Surrogate-model predictions for materials that may not exist

Crystal & Symmetry & System & Theory & LTC along the c-axis [W/(m·K)] \\
\hline
InGa$_3$Te$_6$ & P$\bar{1}$, no. 2 & temp. 300 K & ML-r²SCAN & 1.1 \\
Ac$_3$La$_3$Cd$_6$Cu$_2$O$_{20}$ & P2$_1$/c, no. 14 & temp. 300 K & ML-r2SCAN+U & 1.7 \\
Ba$_3$CaF$_8$ & I4/mmm, no. 139 & temp. 300 K & ML-r²SCAN & 2.9 \\
barium nickel tungstate (Ba$_2$NiWO$_6$) & I4/mmm, no. 139 & temp. 300 K & ML-r²SCAN & 6 \\
BeZnSn$_2$As$_4$ & I$\bar{4}$2m, no. 121 & temp. 300 K & ML-r²SCAN & 18 \\
Ca$_2$WO$_3$F$_4$ & Cc, no. 9 & temp. 300 K & ML-r²SCAN & 2.0 \\
Zr$_2$PdO$_3$F$_4$ & Cc, no. 9 & temp. 300 K & ML-r²SCAN & 4 \\
Mg$_2$NiTeO$_6$ & P1, no. 1 & temp. 300 K & ML-r2SCAN+U & 11 \\
Y$_6$TeSn$_2$S$_{14}$ & R3, no. 146 & temp. 300 K & ML-r²SCAN & 1.3 \\
YAl3S6 & P21/m & at 300 K & ML-r²SCAN & 2.7 \\
YTeS & P$\bar{1}$, no. 2 & temp. 300 K & ML-r²SCAN & 1.7 \\
Na$_2$YBi$_3$S$_2$O$_6$ & P3m1, no. 156 & temp. 300 K & ML-r²SCAN & 0.8 \\
Sr$_2$MgSb$_2$ & Cmc2$_1$, no. 36 & temp. 300 K & ML-r2SCAN+rVV10 & 1.7 \\
ZrZnSnO$_4$ & P6$_3$/mmc, no. 194 & temp. 300 K & ML-r²SCAN & 3.0 \\
silver gallium telluride (AgGaTe$_2$) & P$\bar{4}$m2, no. 115 & temp. 300 K & ML-r2SCAN+rVV10 & 1.5 \\
CaYGaO$_4$ & Imma, no. 74 & temp. 300 K & ML-r2SCAN+U & 9 \\
Y$_2$GeO$_4$(SiO$_3$) & P$\bar{1}$, no. 2 & temp. 300 K & ML-r²SCAN & 3.3 \\
GaGe$_2$Sb & I$\bar{4}$2d, no. 122 & temp. 300 K & ML-r2SCAN+rVV10 & 21 \\
Na$_3$SrGaH$_8$ & Pbcm, no. 57 & temp. 300 K & ML-r²SCAN & 1.8 \\
CsSrPrSe$_3$ & P2$_1$/m, no. 11 & temp. 300 K & ML-r2SCAN+rVV10 & 1.1 \\
lithium hexafluorophosphate (LiPF$_6$) & R$\bar{3}$, no. 148 & temp. 300 K & ML-r²SCAN & 2.3 \\
Nd$_3$InS$_6$ & Pnnm, no. 58 & temp. 300 K & ML-r2SCAN+rVV10 & 2.1 \\
Sr$_2$Y$_6$Mg$_3$F$_{28}$ & Aea2, no. 41 & temp. 300 K & ML-r²SCAN & 1.6 \\
Ce$_3$BiO$_4$Cl$_4$ & Pba2, no. 32 & temp. 300 K & ML-r2SCAN+U & 1.0 \\
ScBi$_3$Te$_6$ & R$\bar{3}$m, no. 166 & temp. 300 K & ML-r2SCAN+rVV10 & 0.7 \\
RbTmTe2 & R-3m & at 300 K & ML-r2SCAN+rVV10 & 2.1 \\
cesium peroxide (Cs$_2$O$_2$) & Pnma, no. 62 & temp. 300 K & ML-r²SCAN & 0.9 \\
Ra3CoRhO6 & P-1 & at 300 K & ML-r2SCAN+U & 2.1 \\
RbNaS & Pnma, no. 62 & temp. 300 K & ML-r2SCAN+rVV10 & 1.4 \\
NaScMo2O8 & C2/c, no. 15 & at T = 300 K & ML-r²SCAN & 2.3 \\
HfTa$_2$O$_7$ & P2$_1$2$_1$2$_1$, no. 19 & temp. 300 K & ML-r²SCAN & 3.4 \\
SrNbVO$_6$ & C2/c, no. 15 & temp. 300 K & ML-r²SCAN & 1.9 \\